Q: What does ML-r²SCAN give for Hf8Ta5GeSb3Rh [R3m]?
A: The E_coh is 6.42 eV atom⁻¹.

Q: What does ML-r²SCAN shifted to the HSE06 gap + SOC give for SrIr2SiTe4 [I222]?
A: The index of refraction n for 589 nm light is 3.96.

Q: What does ML-HSE give for cubic Ga2NH3 [Pn-3m, #224]?
A: The estimated SOC-corrected band gap is 3.15 eV.

Q: What does ML-r²SCAN give for Sc4CuAl12 [Im-3m]?
A: The absorption cross section per particle volume (C_abs/V) for a small sphere immersed in water, 400 to 700 nm is 11.4 μm²/μm³.

Task: estimate the ML-r²SCAN+rVV10 result for CuPd(110) on Ta2Si(112) (CuAl2 type).
Answer: interlayer distance at the interface 1.76 Å

Q: What does ML-r²SCAN give for tetragonal Ti3Al3GaPd2Pt3 [I-4m2, #119]?
A: The λ_dip (reflectance) is 466 nm.

Task: estimate the ML-r²SCAN+U result for columbite-(Mn) (manganese niobate) (at 300 K).
Answer: phonon thermal conductivity κ_ph in grains of size 100 nm 3.76 W/(m·K)

Q: What does ML-r²SCAN+rVV10 shifted to the HSE06 gap give for triclinic C7H15NO10Zn [P-1, #2]?
A: The n_∞ is 1.63.